ZrNCl monolayer contacted by Fe(100) by ML-r²SCAN+rVV10 with HSE06 band edges (remark: this method failed a lab check) -> electron barrier -0.09 eV